| Compound | Symmetry | System | Functional | Remark | Result |
|---|---|---|---|---|---|
| BeCoNd$_{3}$O$_{7}$ (10$\bar{1}$0) surface | No. 173 | from the bulk band edges | ML-r2SCAN meta-GGA | 4f levels left out | ionization potential 4.82 eV |
| Zr3Co2PtGa3 | P-62m | - | ML-r2SCAN meta-GGA | - | ħω_p 2.50 eV |
| amorphous Se-Te-Zr (35 at.% Te and 24 at.% Zr, balance Se) | - | - | ML-r2SCAN+rVV10 | a learned potential made the glass | density 5.20 g/cc |
| amorphous Al-In-S-Se (28 at.% In, 23 at.% S and 10 at.% Se, balance Al) | - | - | ML-r2SCAN+rVV10 | a learned potential made the glass | density 4.12 g/cc |